Estimated by a model fitted to DFT

Calculations on Ta3Al2C (100) (P4132) on top of titanium disilicide (010) (Cmcm) with ML-predicted r²SCAN+rVV10 yield a work of separation of 4.08 J/m².
With ML-predicted r²SCAN+rVV10, we obtain for Pm-3m LaPb3(110) on Cmcm Sr2Ta2O7(010) (remark: this method failed a lab check: work of separation) a work of separation of 0.92 J/m².
With ML-predicted r²SCAN+rVV10, we obtain for RbSmS2 (0001) (R-3m) on top of Th2N2Te (101) (I4/mmm) a work of separation of 0.8 J/m².
With ML-predicted r²SCAN+rVV10, we obtain for P-4m2 CdZnTe2(112) [zincblende (110)] on Fm-3m Cs2GeF6(110) a work of separation of 0.28 J/m².
With ML-predicted r²SCAN+rVV10, we obtain for ScPt3 (100) (Pm-3m) on top of tungsten carbide (10-10) (P-6m2) a work of separation of 5 J/m².
Calculations on Ti2GaN (0001) (P63/mmc) on top of cobalt (10-10) (P63/mmc) with ML-predicted r²SCAN+rVV10 yield a work of separation of 5.39 J/m².
Calculations on ThNiSn (110) (F-43m) on top of ruthenium diantimonide (101) (Pnnm) with ML-predicted r²SCAN+rVV10 yield a work of separation of 2.23 J/m².
Calculations on nickel monosilicide (111) (Pnma) on top of scandium niobate (110) (P2/c) with ML-predicted r²SCAN+rVV10 (remark: this method failed a lab check: work of separation) yield a work of separation of 1.42 J/m².
Calculations on iron rhodium (110) (Pm-3m) on top of bismuth triiodide (01-12) (R-3) with ML-predicted r²SCAN+rVV10 (remark: this method failed a lab check: work of separation) yield a work of separation of 1.2 J/m².
Calculations on yttrium hexaboride (110) (Pm-3m) on top of barium hexafluorogermanate (01-12) (R-3m) with ML-predicted r²SCAN+rVV10 (remark: this method failed a lab check: work of separation) yield a work of separation of 1.08 J/m².
With ML-predicted r²SCAN+rVV10, we obtain for Si3Ge (112) (P-4m2) [diamond structure (110)] on top of gadolinium tantalate (001) (P2/c) a work of separation of 1.24 J/m².
With ML-predicted r²SCAN+rVV10, we obtain for cobalt disilicide (110) (Fm-3m) on top of yttrium monosilicide (010) (Cmcm) a work of separation of 2.44 J/m².
Calculations on HfIr3 (100) (Pm-3m) on top of gallium arsenide (100) (F-43m) with ML-predicted r²SCAN+rVV10 (remark: this method failed a lab check: work of separation) yield a work of separation of 4.08 J/m².
Calculations on RbHoS2 (0001) (R-3m) on top of MgAl2Se4 (0001) (R-3m) with ML-predicted r²SCAN+rVV10 yield a work of separation of 0.18 J/m².
Calculations on YGe (001) (Cmcm) on top of Pd4Se (100) (P-421c) with ML-predicted r²SCAN+rVV10 yield a work of separation of 3.6 J/m².
Calculations on arsenic (0001) (R-3m) on top of zirconium digermanide (001) (Cmcm) with ML-predicted r²SCAN+rVV10 yield a work of separation of 0.79 J/m².
Calculations on strontium pyrotantalate (010) (Cmcm) on top of gallium oxide (100) (C2/m) with ML-predicted r²SCAN+rVV10 yield a work of separation of 0.85 J/m².
Calculations on bismuth oxysulfide (021) (Pnnm) on top of Ba2NF (0001) (R-3m) with ML-predicted r²SCAN+rVV10 yield a work of separation of 0.59 J/m².
Calculations on P63/mcm Zr5Al3C(0001) on Fd-3m YNi2(111) with ML-predicted r²SCAN+rVV10 yield a work of separation of 4.02 J/m².
Calculations on R-3m Y2C(0001) on Pm-3n Nb3Ge(111) with ML-predicted r²SCAN+rVV10 yield a work of separation of 2.53 J/m².
With ML-predicted r²SCAN+rVV10, we obtain for a CuPd (110)/nickel monosilicide (210) (MnP structure) stack (remark: this method has passed no lab check, and failed one on pairs that react) a work of separation of 3.5 J/m².
Calculations on lead titanate (100) (Pm-3m) on top of barium titanate (100) (P4mm) with ML-predicted r²SCAN+rVV10 yield a work of separation of 2.55 J/m².
With ML-predicted r²SCAN+rVV10, we obtain for a CuPd (110)/yttrium disilicate (111) (thortveitite structure) stack (remark: this method failed a lab check: a work of adhesion's change between two substrates) a work of separation of 0.9 J/m².
With ML-predicted r²SCAN+rVV10, we obtain for Pt2B (0001) (P63/mmc) on top of TaRu (110) (P4/mmm) a work of separation of 4.65 J/m².
Calculations on platinum (111) (Fm-3m) on top of cadmium sulfide (0001)B (P63mc) with ML-predicted r²SCAN+rVV10 (remark: this method failed a lab check: work of separation) yield a work of separation of 1.91 J/m².
With ML-predicted r²SCAN+rVV10, we obtain for PtCoO2 (11-20) (R-3m) on top of manganese(II) oxide (100) (Fm-3m) (remark: this method failed a lab check: work of separation) a work of separation of 1.67 J/m².
Calculations on Pnma HfSi(210) on P4/nmm WO3(001) with ML-predicted r²SCAN+rVV10 (remark: this method failed a lab check: work of separation) yield a work of separation of 1.8 J/m².
Calculations on trivanadium silicide (110) (Pm-3n) on top of titanium aluminide (110) (P4/mmm) with ML-predicted r²SCAN+rVV10 yield a work of separation of 3.84 J/m².
With ML-predicted r²SCAN+rVV10, we obtain for silver (100) (Fm-3m) on top of rubidium chloride (100) (Fm-3m) (remark: this method failed a lab check: work of separation) a work of separation of 0.35 J/m².
Calculations on Pm-3m LaPd3(110) on Fm-3m YB12(110) with ML-predicted r²SCAN+rVV10 yield a work of separation of 3.34 J/m².
With ML-predicted r²SCAN+rVV10, we obtain for lanthanum (100) (Fm-3m) on top of zinc metasilicate (110) (C2/c) (remark: this method failed a lab check: work of separation) a work of separation of 2.16 J/m².
With ML-predicted r²SCAN+rVV10, we obtain for hafnium (0001) (P63/mmc) on top of indium monoselenide (0001) (R3m) (remark: this method failed a lab check: work of separation) a work of separation of 1.79 J/m².